A fitted model's guesses for materials that may not exist:

| formula | space group | case | theory | γ$_{surf}$ [J/m²] |
|---|---|---|---|---|
| KSbO$_3$ | Pm-3m, No. 221 | (1 1 0) facet | ML-r2SCAN meta-GGA | 1.13 |
| Sr$_3$BaGe$_2$ | Pmc2$_1$, No. 26 | (1 1 1) facet | ML-r2SCAN meta-GGA | 0.59 |
| Pt$_5$Ag$_2$Te | Pbam, No. 55 | (0 4 1) facet | ML-r2SCAN meta-GGA | 0.98 |
| Ti$_2$Pu$_2$O$_5$Te$_2$ | I4/mmm, No. 139 | (1 0 3) facet | ML-r²SCAN+rVV10 | 0.83 |
| Zn$_8$Rh$_4$Ca | I4/mmm, No. 139 | (1 0 1) facet | ML-r2SCAN meta-GGA | 1.40 |
| Ru$_4$CeAs$_{12}$ | Im-3, No. 204 | (1 1 0) facet | ML-r2SCAN meta-GGA | 1.32 |
| Zr$_3$Si$_4$Sb$_2$ | C2, No. 5 | (0 1 0) facet | ML-r2SCAN meta-GGA | 1.33 |
| Ti3AlC | Cmcm | (021) surface | ML-r2SCAN meta-GGA | 2.28 |